Output of a DFT surrogate:

Calculations on Zn₂₁In₃Rh₁₆Au₁₆ (space group P4/mbm) with ML-r2SCAN yield a wavelength (dip in reflectance) of 440 nm.
With ML-r2SCAN+rVV10 shifted to the HSE06 gap, we obtain for SrLa₂Se₄ (space group I-42d) a birefringence at long wavelengths of 0.0219.